These calculated values have been blurred a little, so none is exact.

Here the pairing energy (energy released on pairing) for (Si$_{Al}$–v$_{Al}$)$^{4-}$ from Si$_{Al}^{-}$ + v$_{Al}^{3-}$ for a Si–vacancy defect pair (Si$_{Al}$–v$_{Al}$) in alpha-Al$_2$O$_3$ (R-3c) (remark: Si_Al–v_Al(-4) may not be converged; Si_Al–v_Al can rearrange into a lower defect; v_Al can rearrange into a lower defect) is given by approximate HSE06 as -0.61 eV.
Approximate r2SCAN puts the lowest total energy found for defects 4.37 Å apart minus that of the nearest pair in the +2 charge state for a Hf–Zr defect pair (Hf$_{Al}$–Zr$_{Al}$) in AlN at about -0.22 eV.
The approximate HSE06+SOC barrier height for electrons going from AlP to In$_{0.25}$Al$_{0.6875}$Ga$_{0.0625}$P for the AlP–In$_{0.25}$Al$_{0.6875}$Ga$_{0.0625}$P heterointerface grown on GaP(001) is about 0.16 eV.
In the approximate HSE06 description of Al- or Ga-site Fe at the AlN-on-GaN(0001) interface (2.85 x 10^14 cm^-2), the segregation energy E$_{seg}$ from the GaN interior is about -0.05 eV.
Note that the approximate dielectric-dependent hybrid+SOC barrier height for electrons going from β-Al$_{1.25}$Ga$_{0.75}$O$_3$ to β-Al$_{0.5}$Ga$_{1.5}$O$_3$ for the β-(Al$_{0.625}$Ga$_{0.375}$)$_2$O$_3$–β-(Al$_{0.25}$Ga$_{0.75}$)$_2$O$_3$ heterointerface grown on β-Al$_{1.25}$Ga$_{0.75}$O$_3$(−201) is about -0.43 eV.
Our approximate r2SCAN estimate of the lowest total energy found for defects 3.85 Å apart minus that of the nearest pair in the +1 charge state for La on Al's site next to Ti on Al's site in α-Al2O3 (R-3c) is about 0.30 eV.
The predicted (+/0) level relative to the valence band maximum for Y on Hf's site next to interstitial H in HfO2 (Pca21), using approximate r2SCAN, is about 0.06 eV.
In this work, the unrelaxed W$_{ad}$ for crystalline TaN on amorphous HfSiO4 (remark: a learned potential made the glass) at the approximate r2SCAN level is about 0.71 J/m².
Checked the approximate r2SCAN+rVV10 with HSE06 band edges barrier height for electrons going from SnSe$_2$ to SnSb$_2$Te$_4$ for the SnSb$_2$Te$_4$/SnSe$_2$ vdW heterojunction (remark: unreliable, as it has next to no gap) and got 0.58 eV.
For reference, the approximate HSE06 pairing energy (energy released on pairing) for E$_F$ at midgap for a Cu–H defect pair (Cu$_{Zn}$–H$_{i}$) in ZnO is about 0.5 eV.
With exchange and correlation described by approximate HSE06, the (0/−) level's depth below the conduction band minimum for a Mn substitutional on Al in AlN is about 2.73 eV.
When interstitial Be (Be$_{i}$) diffusion in bulk 2H-WSe$_2$ (P6$_3$/mmc, charge state +2) is treated with approximate r2SCAN, the barrier to migration along the (0 0 1) plane is about 0.81 eV.
The table lists the approximate r2SCAN substitutional dopant energy in the sixth silicon atomic layer from the interface, referenced to the primary interface site for a substitutional Ga impurity (Ge or Si site) at the Si$_{0.75}$Ge$_{0.25}$-on-Si(001) interface (1.69 x 10^14 cm^-2) (remark: the alloy is an ordered stand-in) as 0.2 eV.
If approximate HSE06 is used for a P–P defect pair (P$_{Si}$–P$_{Si}$) in alpha-quartz SiO$_2$ (remark: the host may rearrange around P_Si–P_Si(0)), the resulting pairing energy (energy released on pairing) for neutral defects is about 3.29 eV.
The value we adopt for the approximate HSE06 pairing energy (energy released on pairing) for neutral defects of a Mg–vacancy defect pair (Mg$_{Al}$–v$_{O}$) in alpha-Al$_2$O$_3$ (R-3c) is about 4.25 eV.
We report the approximate HSE06 barrier height for holes going from In$_{0.5}$Ga$_{0.5}$P to GaAs for the interface of In$_{0.5}$Ga$_{0.5}$P grown on (001) GaAs as -0.40 eV.
If you need the (2−/4−) level relative to the valence band maximum for a vacancy of Al next to interstitial H in rhombohedral LaAlO3 (R-3c) (remark: at or just beyond a band edge in HSE06), approximate PBE0 gives 5.7 eV.
